Formula & Symmetry & System & Theory & Remark & Result \\
\hline
C₁₂H₁₄O₄Zn & No. 9 & T = 300 K & ML-DFT (r2SCAN) & - & isotopically pure lattice thermal conductivity 1.20 W/(m K) \\
ZrSb & P213 & - & ML-DFT (r2SCAN) & - & phonon-limited resistivity at 300 K 20.8 μΩ cm \\
tetragonal AlGaAs₂ (100) [zincblende (110)]/cubic FeSi (100) interface, coincidence cell 3 & - & - & ML-r²SCAN+rVV10 & this method failed a lab check & work of separation 1.88 J/m² \\
ErCrCoSi₂(201) & No. 129 & - & ML-DFT (r2SCAN) & - & work function 3.98 eV \\